# Surrogate-model predictions for materials that may not exist

[ML-DFT (r2SCAN)] P-doped Cu at 650 K: free energy of segregation to grain boundaries = -0.9 eV
[ML-DD-RSH-CAM] cubic silicon (Si) (Fd-3m, no. 227), substitutional B impurity (BSi) (remark: further charges may be stable): transition level above valence band (+1/0) = 0.0 eV
[ML-r2SCAN and HSE06] rhombohedral FeGd3O6 (R-3, no. 148): static dielectric constant = 16
[ML-DFT (r2SCAN)] amorphous Al0.37C0.35H0.24O0.04 (2.338 g/cc) (remark: a learned potential made the glass): static dielectric constant = 10
[ML-r2SCAN+rVV10] (1 0 0) monoclinic In4Te4 surface (P21/c, no. 14): ionization potential = 5.3 eV
[ML-r2SCAN+U] monoclinic PaCoC2O8 (C2/m, no. 12): mean electron effective mass = 15 electron masses
[ML-DFT (PBEsol)] tetragonal Pd2CoTi3 (P4/mmm, no. 123): resistivity at 300 K = 41 μΩ cm
[ML-r2SCAN with HSE06 band edges] orthorhombic AlCa3P3 (Pnma, no. 62), O on the P site (OP), in the growth that favours it most (remark: further charges may be stable): formation energy with Fermi level in mid gap = 0.7 eV
[ML-HSE06 on a learned potential's paths] CdCa4Se5 (R3m), Se migration by the interstitial mechanism, path: the easiest: migration barrier = 0.5 eV
[ML-r2SCAN with HSE06's shift] amorphous Hf56Al23Si21 oxynitride with 28% N (remark: a learned potential made the glass; this method failed a lab check): predicted Tauc gap = 4.1 eV
[ML-r2SCAN with hybrid band edges] GaN covered by a-SrO (remark: a learned potential made the glass; this method failed a lab check): electron barrier = 0.9 eV
[ML-DD-r2SCANH with spin-orbit coupling] rhombohedral TlHoB2O6 (R-3, no. 148) (remark: 4f levels left out): predicted band gap = 5.1 eV
[ML-r2SCAN+rVV10 with HSE06 band edges] orthorhombic Cd3HgSe4 (Pmn21, no. 31), As on the Se site (AsSe) (remark: further charges may be stable): transition level above valence band (+1/0) = 0.2 eV
[ML-hybrid DFT (HSE06)] tetragonal Ga4MnHgS8 (P-4, no. 81): predicted band gap = 3.0 eV
[ML-hybrid DFT (HSE06)] (0 1 0) triclinic LaGa7Te12 surface (P-1, no. 2), from the bulk band edges: ionization potential = 5.3 eV
[ML-r2SCAN+rVV10 with HSE06 band edges] cubic HfO2 (110)/half-Heusler YNiSb (110) interface: valence offset (film less substrate) = -4.1 eV